formula  symmetry  theory  valence-band spin splitting Δv [meV]
Al3Zn2CdBi3O12  Cmcm  ML-r2SCAN + SOC  0.00
NaLi7AgAsP2  No. 16  ML-r2SCAN + SOC  0.02
Sr3Li2SiAt2O12  No. 63  ML-r2SCAN + SOC  0.00
Ag3BSe3  R3c  ML-r2SCAN + SOC  12.56
SrCa2F6  No. 162  ML-r2SCAN + SOC  0.00
As14O16(SO2)(SO4)4  No. 2  ML-r2SCAN + SOC  0.00
C16H12BrClO2S  No. 2  ML-r2SCAN + SOC  0.00
Sr3Te2Se  No. 71  ML-r2SCAN + SOC  0.00
In2SnO4  No. 61  ML-r2SCAN + SOC  0.00
Ca2Zn2IrPdPtO10  No. 14  ML-r2SCAN + SOC  0.00
Sr4LaTa2SbO13  Fm-3m  ML-r2SCAN + SOC  0.00
Rb2Ge2Se5  No. 15  ML-r2SCAN + SOC  0.00